Crystal; Symmetry; Method; Birefringence (λ = 589 nm)
C7H10AgClSe2O4; P-1; ML-r2SCAN+rVV10 shifted to the HSE06 gap; 0.193
Rb2VCoAu4O14; P21/c; ML-r2SCAN+U shifted to the HSE06 gap; 0.46
Na6H16Cl6N4O4Re; P-1; ML-r2SCAN+rVV10 shifted to the HSE06 gap; 0.031
La2CrPtSb2; Pm; ML-r2SCAN shifted to the HSE06 gap; 0.45